Approximate values from a learned model for real and hypothetical materials (not calculations):

Formula  Functional  Interfacial energy per unit area (γ_int) [J/m^2]
ZrAl3/3C-SiC (110)  ML-DFT-r2SCAN  2.39
TiSb2/SiGe (110)  ML-DFT-r2SCAN  1.00
NiSi2/AlGaN2 (0001)  ML-DFT-r2SCAN  1.16
Pt2Ga3/GaAs (110)  ML-DFT-r2SCAN  0.88
Ti5Si3 on AlGaN2(10-10)  ML-DFT-r2SCAN  0.92
TiAl2/AlN (10-10)  ML-DFT-r2SCAN  2.13
Mo2N/Cd2SeTe (001)  ML-DFT-r2SCAN  0.98
Er3Si5/BeTe (110)  ML-DFT-r2SCAN  -0.17
ErAu/β-Ga2O3 (100)  ML-DFT-r2SCAN  -4.20
VNi2Ga/InGaAs2 (110)  ML-DFT-r2SCAN  0.73
Ti2Pd3 on InAlAs2(001)  ML-DFT-r2SCAN  0.41
TaAl3 on Ga2AsSb(001)  ML-DFT-r2SCAN  1.19
PdSn/AlGaAs2 (110)  ML-DFT-r2SCAN  0.86
HfRu/Si (111)  ML-DFT-r2SCAN  0.85
V2Ga5/diamond (100)  ML-DFT-r2SCAN  4.01
V3Si/ZnO (0001)  ML-DFT-r2SCAN  -1.07
ZrB12/In2AsP (110)  ML-DFT-r2SCAN  1.56
Ta3Sn/ZnO (000-1)  ML-DFT-r2SCAN  -1.86
Ni2In on diamond(001)  ML-DFT-r2SCAN  3.70
YIn/Si (111)  ML-DFT-r2SCAN  0.07
NbAu2/Si (110), with segregated Ti  ML-DFT-r2SCAN  0.55
EuSi2/AlGaAs2 (001)  ML-DFT-r2SCAN  -0.24
Pb on AlGaAs2(110)  ML-DFT-r2SCAN  0.65
NbSn2/Ge (111)  ML-DFT-r2SCAN  0.84